Estimated by a model fitted to DFT

With ML-estimated r2SCAN+rVV10, we obtain for Pm3̄m TiRe(100) deposited on P4/mbm Nb₃B₂(100) a work of interfacial separation of 5.8 J m-2.